# Properties predicted by machine learning for materials that may not exist

[ML-r2SCAN+rVV10 with HSE06 band edges] GaAl2Sb3 (space group Cc), Fe on Ga's site (remark: further charges may be stable): (0/-1) charge transition level above the VBM = 0.45 eV
[ML-r2SCAN+rVV10 with HSE06 band edges] ordered CdTe₀.₅Se₀.₅ (space group I4̄2d, No. 122), substitutional lithium on the cadmium site (Li_Cd) (remark: further charges may be stable): (0/-1) charge transition level above the VBM = 0.06 eV
[ML-DD-RSH-CAM] La₂Ag₂O₂TeS (space group P4mm, No. 99), substitutional magnesium on the lanthanum site (Mg_La) (remark: further charges may be stable): (0/-1) charge transition level above the VBM = 0.01 eV
[ML-r2SCAN with HSE06 band edges] potassium magnesium tin oxide K₂MgSnO₄ (space group I4̄, No. 82), vacancy on the tin sublattice (V_Sn) (remark: further charges may be stable): (0/-1) charge transition level above the VBM = 2.70 eV
[ML-DD-RSH-CAM] Mg₂P₂O₇ (space group C2/m, No. 12), substitutional lithium on the magnesium site (Li_Mg) (remark: further charges may be stable): (0/-1) charge transition level above the VBM = 2.66 eV
[ML-r2SCAN+rVV10 with HSE06 band edges] CdInSbTe (space group R3m, No. 160), substitutional nickel on the indium site (Ni_In) (remark: further charges may be stable): (0/-1) charge transition level above the VBM = 0.27 eV
[ML-HSE06] barium sulfide BaS₃ (space group P4̄2₁m, No. 113), substitutional fluorine on the sulfur site (F_S) (remark: further charges may be stable): (0/-1) charge transition level above the VBM = 0.79 eV
[ML-r2SCAN with HSE06 band edges] Sr₆CaHf(BO₃)₆ (space group R3̄, No. 148), substitutional carbon on the oxygen site (C_O) (remark: further charges may be stable): (0/-1) charge transition level above the VBM = 3.09 eV